Learned estimates of DFT results for possibly hypothetical materials

At the ML-RPBE level, the (010) facet of monoclinic Zn$_{10}$Tc$_{9}$W$_{6}$ [#13] shows a RPBE adsorption energy of C of 3.21 eV.
At the ML model of the study of adsorption in HSE06+D4 (starting from r2SCAN+rVV10's structures) level, the (0001) facet of rhombohedral Al$_{3}$B$_{4}$ [#166] shows a ΔE$_{ads}$ of S (HSE06-D4) of -1.67 eV.
According to ML-RPBE, the (0001) facet of hexagonal Fe$_{3}$AlC [#194] has a RPBE adsorption energy of N of -0.74 eV.
According to ML-r²SCAN, the (0001) facet of hexagonal FeCo$_{4}$Pt [#191] has an E$_{ad}$ of S using r²SCAN of -1.85 eV.
At the ML-RPBE level, the (21$\bar{3}$1) facet of rhombohedral Mo$_{2}$GeN [#166] shows a RPBE adsorption energy of N of -0.46 eV.
According to ML-RPBE, the (100) facet of cubic LaPt$_{4}$Si [#216] has a RPBE adsorption energy of H of -0.47 eV.
According to ML-RPBE, the (01$\bar{1}$2) facet of trigonal NiMn$_{3}$Zr$_{6}$ [#156] has a RPBE adsorption energy of C of 0.43 eV.
At the ML-RPBE level, the (12-2) surface of ScMn2Si2S [P-1] shows a *CO adsorption energy ΔE from RPBE of -1.18 eV.
According to ML-RPBE, the (201) surface of Sc2InCo2 [P4/mbm] has a RPBE adsorption energy of N of -1.16 eV.
At the ML-RPBE level, the (112) facet of tetragonal Ta$_{4}$NiP [#107] shows a RPBE adsorption energy of Cl of -2.31 eV.
According to an ML model of the study of adsorption in HSE06 (starting from r2SCAN's structures), the (001) facet of tetragonal Ag$_{3}$SiTe$_{4}$ [#121] has an OH adsorption energy (HSE06) of 0.83 eV.
According to ML-r²SCAN, the (111) facet of cubic PdSi$_{2}$ [#225] has an E$_{ad}$ of O using r²SCAN of -0.51 eV.
At the ML model of the study of adsorption in HSE06 (starting from r2SCAN's structures) level, the (101) facet of tetragonal MnZn$_{2}$Cr$_{12}$Ir$_{10}$Rh$_{5}$ [#123] shows a H adsorption energy (HSE06) of -0.87 eV.
At the ML-r²SCAN level, the (310) facet of monoclinic Mg$_{7}$MnCo$_{8}$Ge$_{8}$ [#12] shows an E$_{ad}$ of H using r²SCAN of -0.77 eV.
At the ML-r²SCAN level, the (10$\bar{1}$0) facet of hexagonal Sr$_{3}$CaRu$_{2}$O$_{9}$ [#194] shows a ΔE_CO* (r2SCAN) of -1.01 eV.
According to an ML model of the study of adsorption in HSE06+D4 (starting from r2SCAN's structures), the (221) surface of LuCo3 [Pm-3m] has a ΔE$_{ads}$ of H (HSE06-D4) of -0.94 eV.